# Predictions of a model fitted to DFT for real and hypothetical materials (not simulated directly)

Ga2O3(100) (β-gallia structure) with a Cr(110) overlayer / ML-r2SCAN+rVV10 (remark: this method failed a lab check) / separation work: 1.44 J/m^2
TiN(001) on PdSi(011) (MnP structure) / ML-r2SCAN+rVV10 (remark: this method failed a lab check) / separation work: 1.56 J/m^2
Ti-terminated TiB2(0001) (aluminium diboride type) with a Co(0001) overlayer / ML-r2SCAN+rVV10 (remark: this method failed a lab check) / separation work: 5.24 J/m^2
LiYF4(112) (scheelite type) with a Zn(0001) overlayer / ML-r2SCAN+rVV10 (remark: this method failed a lab check) / separation work: 0.31 J/m^2
Mo(110) on TaN(10−11) (ε-TaN structure) / ML-r2SCAN+rVV10 (remark: this method failed a lab check) / separation work: 4.12 J/m^2
NiAl(110) on Al2SiO5(101) (andalusite structure) / ML-r2SCAN+rVV10 (remark: this method failed a lab check) / separation work: 0.75 J/m^2
MoN(10−10) (δ-MoN type) with a Cr(110) overlayer / ML-r2SCAN+rVV10 (remark: this method failed a lab check) / separation work: 3.72 J/m^2
Si3N4(0001) (β-silicon nitride structure) with a CuZn(110) overlayer / ML-r2SCAN+rVV10 (remark: this method failed a lab check) / separation work: 1.55 J/m^2